Estimates, from a fitted model

Columns: ML-estimated thermal conductivity κ [W/(cm K)]; ML-estimated Debye temperature θ_D [kelvin]; ML-estimated highest zone-center phonon frequency [cm-1]; ML-estimated mean atomic volume [Å³/atom]; ML-estimated melting temperature [K]
Hf2Tm2S7: 0.0109 279 381 21 1860
PRbS3: 0.0123 172 595 27 733
Hg0.82Cd0.18Te: 0.0092 140 153 34 933
Nd2Si2S7: 0.0100 289 570 23 1387
Cd0.13Hg0.87Te: 0.0086 138 153 34 915
Sc2MgSi2: 0.181 553 387 18.7 1873
Zn0.59Cd0.41Se (F-43m): 0.0343 226 219 25 1467
CsMg2PbBr7: 0.00348 131 263 33 770